Machine-learning estimates, not calculations

Calculations on tetragonal diplatinum silicide (100) covered by orthorhombic Y4C5(010) with ML-estimated r²SCAN+rVV10 yield an ideal work of separation (W_sep) of 2.96 J/m². Calculations on orthorhombic Na2PtO2(011) covered by hexagonal rhenium(0001) with ML-estimated r²SCAN+rVV10 (remark: this method failed a lab check: work of separation) yield an ideal work of separation (W_sep) of 0.76 J/m². With ML-estimated r²SCAN+rVV10, we obtain for R-3 BiI3(0001) on R-3m KLaO2(0001) an ideal work of separation (W_sep) of 0.27 J/m². With ML-estimated r²SCAN+rVV10, we obtain for Fm-3m MgSe(100) on Fd-3m ZnGa2O4(100) an ideal work of separation (W_sep) of 1.22 J/m².